Task: estimate the ML-r2SCAN+rVV10 result for CsTl5I6 (C2/m).
Answer: conduction-band effective mass 0.4 m_e

Q: What does ML-r2SCAN+rVV10 give for rhombohedral KHgTlTe (R3c)?
A: The conduction-band effective mass is 0.4 m_e.